K₈U₄GeBi₃O₂₄ in Pmm2; ML-r²SCAN; predicted band gap: 0.11 eV
AcH₂I in P-3m1, oxygen substituting for hydrogen; an ML model of the study of a defect (r2SCAN+rVV10, against HSE06's band edges) (remark: further charges may be stable); defect's formation energy in mid-gap, under the growth that favours it: 1.47 eV
Zr₅Al₃C(10-11) on top of Ag₂SiO₃(010); ML-r2SCAN+rVV10 with HSE06 band edges (remark: this method failed a lab check); electron barrier: 0.23 eV
Na₃Sr₃LaSc₂N₆ in Cc; ML-HSE; predicted band gap: 2.30 eV
ZrRhPdZn in F-43m; ML-r²SCAN; bulk modulus: 169 GPa
RuSe₂(100) on top of SiO₂(100) (P4₁2₁2); ML-r2SCAN+rVV10 with HSE06 band edges; valence offset (film less substrate): 2.58 eV
a-Si₀.₄₆Te₀.₄₆Se₀.₀₈; ML-r2SCAN+rVV10 (remark: a learned potential made the glass); density: 4.01 g/cm³
β-Al₀.₇₅In₀.₅Ga₀.₇₅O₃–β-(Al₀.₆₂₅Ga₀.₃₇₅)₂O₃ heterointerface (substrate: β-Y₂O₃(−201)); an ML model of a dielectric-dependent hybrid+SOC (remark: this method failed a lab check); hole barrier from the first layer into the second: 0.38 eV
Pt4MgGe3 in Cmc21, (110) surface; ML-r²SCAN; work function: 4.51 eV
Sr2TaO4 in I4/mmm; ML-r²SCAN; phonon-limited resistivity at 300 K: 40.9 μΩ cm
Na₇TlI₈ in R-3m; ML-r2SCAN+rVV10; predicted band gap: 3.41 eV
a-Ga₀.₅₆Nb₀.₂Y₀.₁₃Si₀.₁₁O₁.₇₅; ML-r2SCAN+rVV10 (remark: a learned potential made the glass); density: 4.71 g/cm³
IrO₂(110) on top of SrHCl(001); ML-r2SCAN+rVV10 with HSE06 band edges (remark: this method failed a lab check); electron barrier: 3.31 eV
ordered Sr₂Sn₀.₈₇₅Ge₀.₁₂₅O₄ in C2/m, (40-1)-oriented surface; ML-r²SCAN; ionization energy: 4.34 eV
Sn₃(BO₃)₂ in Pnnm, (011)-oriented surface; ML-r2SCAN+U; ionization energy: 5.49 eV
tellurium in aluminum at 550 K; ML-r²SCAN; free energy of segregation to grain boundaries: -1.09 eV